Learned estimates of DFT results for known or invented materials (not first-principles results):

| Crystal | Space group | Theory | Result |
|---|---|---|---|
| pyrochlore terbium pyrogermanate | - | ML-r2SCAN meta-GGA | orientation-averaged linear expansion coefficient α(300 K) 7.5 10⁻⁶/K |
| GaP(110) [F-43m]/SnF₃(111) [Fm-3m] heterojunction | - | ML-r2SCAN+rVV10 with HSE06 band edges | valence band offset of the film with respect to the substrate 1.88 eV |
| RuGaAl | P6₃/mmc | ML-r2SCAN meta-GGA | bulk resistivity at room temperature 24.4 μΩ cm |
| (100) In₇GaSn₄ surface | C2/m | ML-r2SCAN meta-GGA | vacuum work function 4.09 eV |